Estimates for ideal, clean interfaces

1. BaNbO3(100) [Pm-3m]/LaOS(111) [Cmce] junction: ML-predicted r2SCAN+rVV10 (remark: this method failed a lab check: work of separation) work of separation 1.8 J/m2
2. P63mc ZnO(10-10) on P-3m1 MgAl2C2(10-11): ML-predicted r2SCAN+rVV10 work of separation 1.9 J/m2
3. tantalum triselenide (10-2) [P2_1/m]/yttrium dihydride (110) [Fm-3m] junction: ML-predicted r2SCAN+rVV10 work of separation 1.8 J/m2
4. thulium(10-10) [P6_3/mmc]/MgAl2C2(0001) [P-3m1] junction: ML-predicted r2SCAN+rVV10 (remark: this method failed a lab check: work of separation) work of separation 2 J/m2
5. rhodium silicide (100) [P2_13]/Nb3Se4(10-10) [P6_3/m] junction: ML-predicted r2SCAN+rVV10 work of separation 1.6 J/m2
6. Pb(111) on LaInO3(001) (orthorhombic perovskite structure): ML-predicted r2SCAN+rVV10 (remark: this method failed a lab check: a work of adhesion's change between two substrates) work of separation 0.7 J/m2
7. Sr2Sn(101) [Pnma]/sodium yttrium sulfide (0001) [R-3m] junction: ML-predicted r2SCAN+rVV10 work of separation 0.8 J/m2
8. PtTe(0001) [R-3m]/Ti2AlN(10-10) [P6_3/mmc] junction: ML-predicted r2SCAN+rVV10 work of separation 1.1 J/m2
9. cobalt monoboride (210) [Pnma]/lead zirconate (100) [Pbam] junction: ML-predicted r2SCAN+rVV10 (remark: this method failed a lab check: work of separation) work of separation 1 J/m2
10. V3Ge(100) [Pm-3n]/germanium(111) [Fd-3m] junction: ML-predicted r2SCAN+rVV10 (remark: this method failed a lab check: work of separation) work of separation 2.9 J/m2
11. P-6m2 InSe(0001) on Cccm SrGa2Te4(010): ML-predicted r2SCAN+rVV10 work of separation 0.3 J/m2
12. interface between cerium(001) and δ-MoN-type molybdenum mononitride (10−11): ML-predicted r2SCAN+rVV10 (remark: this method has passed no lab check, and failed one on pairs that react) work of separation 3.6 J/m2
13. interface between cadmium(0001) and silica(100) (rutile type): ML-predicted r2SCAN+rVV10 (remark: this method failed a lab check: a work of adhesion's change between two substrates) work of separation 0.4 J/m2
14. CaTi2O4(001) [Cmcm]/iron palladium (001) [P4/mmm] junction: ML-predicted r2SCAN+rVV10 work of separation 2.6 J/m2
15. YGe(001) [Cmcm]/iron platinum (101) [P4/mmm] junction: ML-predicted r2SCAN+rVV10 work of separation 2.6 J/m2
16. calcium(110) [Fm-3m]/PtIn2(110) [Fm-3m] junction: ML-predicted r2SCAN+rVV10 work of separation 2.1 J/m2
17. Ca(001) on Li2O(111) (antifluorite structure): ML-predicted r2SCAN+rVV10 (remark: this method failed a lab check: a work of adhesion's change between two substrates) work of separation 0.4 J/m2
18. hafnium digermanide (001) [Cmcm]/vanadium phosphide (10-10) [P6_3/mmc] junction: ML-predicted r2SCAN+rVV10 work of separation 2 J/m2
19. Pd3Sn(100) [Pm-3m]/strontium molybdate (001) [I4_1/a] junction: ML-predicted r2SCAN+rVV10 (remark: this method failed a lab check: work of separation) work of separation 0.9 J/m2
20. Pm-3n Mo3Ga(110) on P63/mmc PtSb(10-10): ML-predicted r2SCAN+rVV10 work of separation 3.3 J/m2
21. TiTc(111) [Pm-3m]/cobalt(111) [Fm-3m] junction: ML-predicted r2SCAN+rVV10 work of separation 4.2 J/m2
22. carbon(111) [Fd-3m]/lead selenide (110) [Fm-3m] junction: ML-predicted r2SCAN+rVV10 work of separation 1.6 J/m2
23. V2GaC(0001) [P6_3/mmc]/dicalcium germanide (001) [Pnma] junction: ML-predicted r2SCAN+rVV10 (remark: this method failed a lab check: work of separation) work of separation 2.2 J/m2
24. Ir(111) on MoN(10−10) (δ-MoN structure): ML-predicted r2SCAN+rVV10 (remark: this method has passed no lab check, and failed one on pairs that react) work of separation 3 J/m2